Estimates for ideal, clean interfaces

With ML-estimated r²SCAN+rVV10, we obtain for hcp Os(0001) on perovskite LaRhO3(110) (remark: this method failed a lab check: work of separation) an interface separation energy of 2.67 J m-2. With ML-estimated r²SCAN+rVV10, we obtain for CsCl-type ThTe(111) on Heusler Co2FeSi(100) an interface separation energy of 3.65 J m-2. With ML-estimated r²SCAN+rVV10, we obtain for hexagonal ZrB2(10-11) on fcc Cu(110) an interface separation energy of 3.34 J m-2. Calculations on Hf(0001) on LaScO3(100) (orthorhombic perovskite structure) with ML-estimated r²SCAN+rVV10 (remark: this method failed a lab check: a work of adhesion's change between two substrates) yield a work of interfacial separation per unit area of 2.19 J m-2. Calculations on CsCl-type PrHg(100) on Pu2C3-type Y2C3(100) with ML-estimated r²SCAN+rVV10 yield an interface separation energy of 2.44 J m-2. With ML-estimated r²SCAN+rVV10, we obtain for Pd(111) on top of rhenium diboride-structured ReB2(10−10) (remark: this method has passed no lab check, and failed one on pairs that react) a work of interfacial separation per unit area of 4.58 J m-2. With ML-estimated r²SCAN+rVV10, we obtain for cubic MgPd(110) on cubic TiPtSn(100) (remark: this method failed a lab check: work of separation) an interface separation energy of 2.25 J m-2. Calculations on Ag(001) on top of wolframite-structured ZnWO4(010) with ML-estimated r²SCAN+rVV10 (remark: this method failed a lab check: a work of adhesion's change between two substrates) yield a work of interfacial separation per unit area of 0.69 J m-2.